{"formula": "YNiSiN", "sg": "P4/nmm", "case": "(100) facet", "xc": "ML-DFT (r2SCAN)", "electron work function [eV]": 3.41}
{"formula": "CrRh₂Ir", "sg": "Amm2", "case": "(115) facet", "xc": "ML-DFT (r2SCAN)", "electron work function [eV]": 4.94}
{"formula": "Ni14AlGe", "sg": "P4/mmm", "case": "(001) surface", "xc": "ML-DFT (r2SCAN)", "electron work function [eV]": 4.62}
{"formula": "Ta₇B₂", "sg": "Pmmn", "case": "(001) facet", "xc": "ML-DFT (LDA)", "electron work function [eV]": 4.48}
{"formula": "NbAl₅", "sg": "R3̄c", "case": "(112̄0) facet", "xc": "ML-DFT (r2SCAN)", "electron work function [eV]": 4.17}
{"formula": "ScHf₂B₂", "sg": "P4/mbm", "case": "(100) facet", "xc": "ML-r2SCAN+rVV10", "electron work function [eV]": 3.43}
{"formula": "MoMnGa₈", "sg": "Pm3̄m", "case": "(111) facet", "xc": "ML-DFT (LDA)", "electron work function [eV]": 4.58}
{"formula": "Mg₂TiTa₃As₆", "sg": "P6₃/mcm", "case": "(0001) facet", "xc": "ML-DFT (r2SCAN)", "electron work function [eV]": 3.29}
{"formula": "ZrTiNi", "sg": "Pnma", "case": "(100) facet", "xc": "ML-DFT (r2SCAN)", "electron work function [eV]": 3.26}
{"formula": "Na₆AgBr₈", "sg": "Fm3̄m", "case": "(331) facet", "xc": "ML-r2SCAN+rVV10", "electron work function [eV]": 5.73}
{"formula": "ScV₂Si₁₂Pt", "sg": "P6mm", "case": "(112̄6) facet", "xc": "ML-DFT (r2SCAN)", "electron work function [eV]": 4.52}
{"formula": "ZnHf₂B₆", "sg": "P6/mmm", "case": "(101̄2) facet", "xc": "ML-r2SCAN+rVV10", "electron work function [eV]": 4.34}
{"formula": "Mn₂Ag₃", "sg": "P4/nmm", "case": "(100) facet", "xc": "ML-DFT (PBEsol)", "electron work function [eV]": 4.16}
{"formula": "ZrTa₂B₄", "sg": "Immm", "case": "(112) facet", "xc": "ML-DFT (PBEsol)", "electron work function [eV]": 4.28}
{"formula": "ordered Ta₀.₂₅Nb₀.₇₅", "sg": "I4₁32", "case": "(110) facet", "xc": "ML-DFT (r2SCAN)", "electron work function [eV]": 4.50}
{"formula": "La₅GeS₄", "sg": "I4/m", "case": "(310) facet", "xc": "ML-DFT (r2SCAN)", "electron work function [eV]": 2.38}